Approximate values from a learned model for real and hypothetical materials

Within ML-r2SCAN with HSE06's shift, a-(HfO₂)₀.₅₈₁(La₂O₃)₀.₂₉(TeO₂)₀.₀₇₇(ZrO₂)₀.₀₅₂ (remark: a learned potential made the glass; this method failed a lab check) is found to have an estimated optical band gap Eg from the Tauc plot of 4.7 eV.
the VFe–gallium nitride (0001̄) interface was studied in ML-r2SCAN with HSE06 band edges (remark: this method failed a lab check), where its electron barrier height equals 0.7 eV.
Sc₂SrSe₄ in Pnma was studied in ML-r2SCAN+rVV10, where its effective mass (holes) equals 0.6 m0.
PtMnTi₂ in P4/mmm was studied in ML-r2SCAN, where its formation energy per atom equals -0.6 eV per atom.
Within ML-r2SCAN+rVV10 with HSE06 band edges, the ML gallium telluride/ruthenium(112̄0) interface (remark: this method failed a lab check) is found to have an electron barrier height of 0.9 eV.
Within ML-r2SCAN+rVV10, a-(Al₂O₃)₀.₄₁₅(Ga₂O₃)₀.₂₁₁(HfO₂)₀.₃₇₄ (remark: a learned potential made the glass) is found to have a mass density ρm of 5.5 g/cm³.
C₂H₈Mn₂P₂Se₂ in Pbca was studied in ML-r2SCAN+rVV10, where its effective mass (holes) equals 4 m0.
NdMg₂(100) on an InPS₄(100) substrate was studied in ML-r2SCAN+rVV10 (remark: this method failed a lab check), where its work of separation per unit area equals 2.5 J/m2.
Within ML-HSE06 + SOC, a GaAs₁₋ₓSbₓ (x = 0.9375)/Al₀.₇₅Ga₀.₂₅As₀.₄₃₇₅Sb₀.₅₆₂₅ heterostructure on a (001) GaAs substrate (remark: this method failed a lab check) is found to have a conduction band discontinuity ΔEc (positive if higher in Al₀.₇₅Ga₀.₂₅As₀.₄₃₇₅Sb₀.₅₆₂₅) of -0.1 eV.
Au₂Ni₂Ga₃ in C2/m was studied in ML-r2SCAN, where its formation energy per atom equals -0.2 eV per atom.
NiHo₂BaO₅ in Immm was studied in ML-r2SCAN+U, with HSE06's ε∞, where its static dielectric constant ε0 equals 22.
Nb₇La₃CsFr₃O₂₄ in I222 was studied in ML-r2SCAN+rVV10, where its formation energy per atom equals -3.1 eV per atom.
Im-3m Nb(100) on Pnma Sr3SiO(010) was studied in ML-r2SCAN+rVV10 with HSE06 band edges (remark: this method failed a lab check), where its electron barrier height equals 0.6 eV.
Within ML-r2SCAN, ZnMoCu₆ in Cmmm is found to have an estimated band gap Eg of 0.0 eV.
a Sr₀.₅Ca₀.₅Zr₀.₇₅Ti₀.₂₅O₃/BaₓSr₁₋ₓTiO₃ (x = 0.5) heterostructure on a (001) SrTiO₃ substrate was studied in an ML model of a dielectric-dependent hybrid + SOC (remark: this method failed a lab check), where its conduction band discontinuity ΔEc (positive if higher in Ba₀.₅Sr₀.₅TiO₃) equals -1.0 eV.
Y₃Ge₅(011) on a dicalcium germanide (001) substrate was studied in ML-r2SCAN+rVV10 (remark: this method failed a lab check), where its work of separation per unit area equals 1.5 J/m2.
Within ML-r2SCAN, Hf₁₃SeN₂O₁₂ in P6̄m2 is found to have a formation energy per atom of -2.7 eV per atom.
Within ML-HSE06 with spin-orbit coupling, Bi₃PS₆ in R3m is found to have an estimated band gap Eg of 0.9 eV.
Within ML-r2SCAN, TaHfInO₆ in P4₂nm (calculated at 300 K) is found to have a lattice thermal conductivity κ_pure of isotopically pure material of 11 W m-1 K-1.
Within ML-r2SCAN, Co₅Ga₃Al₃ in I4/mmm is found to have an intraband plasma frequency of 4.0 eV.
A dilute W solute in Nb in Im-3m was studied in ML-r2SCAN, where its E_sol relative to the pure solute element equals 0.0 eV.
a-Si₇₂N₂₈ (at.%, 2.700 g/cc) was studied in ML-r2SCAN+rVV10 (remark: a learned potential made the glass), where its elastic modulus equals 163 GPa.
monolayer arsenene on Ti(10-11) was studied in ML-r2SCAN+rVV10 with HSE06 band edges (remark: this method failed a lab check), where its electron barrier height equals 1.3 eV.
Cl_{O} in palmierite (potassium lead sulfate) was studied in ML-r2SCAN with HSE06 band edges (remark: further charges may be stable), where its (0/+1) donor level above the valence band equals 3.3 eV.